Estimates, from a fitted model

compound | ML-estimated formation enthalpy [eV/atom]
ZrAgSN (C2/c): -1.15
Cu₁.₆₀₂Ag₀.₁₇₈Se: -0.18
Co₂P₃: -0.49
Tl3Cd4AsPb2O11: -1.18
K2NbCl6: -1.91
Li₂PdPH₇O₉: -1.47
Ni₂CoO₄: -1.26
hexagonal ErH₃: -0.62
BTe: -0.04
B₄CO₄: -2.05
Ga₇Sb₁₀ (R32): -0.20
Ag7Se4: -0.13
InLu: -0.52
FeGa₃Zr₂: -0.58
NdK₂HS₃: -1.57
BaMnB2S6: -1.09
Fe₁.₆Mn₀.₄S₃O₁₉.₇₅Na₁₅.₅: -1.96
MoRb₈O₈: -1.72
Ni2MgIn: -0.26
Mn2Co: -0.12
Cu0.69Mn2.31N4 (Fd-3m): -0.03
LuO₅: -1.46
MnEr: -0.06
Er₂Si: -0.72
NbO₄: -1.84
YGe2: -0.66
PdNa₂S₂: -0.97
Fe0.9821Co0.0409Sb: -0.09
Rh₃MnLa₂: -0.62
Sn0.2Ga1.8Ru: -0.39
Zr₅Tl₃: -0.33
CrN₂O₆: -0.73